ML estimates for possibly hypothetical materials

Calculations on Ge25.5In7.3La2.1O65.1 glass with ML-r2SCAN (remark: a learned potential made the glass) yield a DC dielectric constant of 9.9.

With ML-r2SCAN, we obtain for amorphous Al29Y50H21 at 2.881 g/cm³ (remark: a learned potential made the glass) a DC dielectric constant of 16.5.